Estimated by a model fitted to DFT

P4/nmm NdOBr (001)/Fd3̄m ZnAl₂O₄ (100) interface
functional: estimated r²SCAN+rVV10
work of separation (WoS): 1.13 J/m²

Fm-3m Au(100) on P-43n Ag3PO4(100)
functional: estimated r²SCAN+rVV10
remark: this method failed a lab check: work of separation
work of separation (WoS): 1.41 J/m²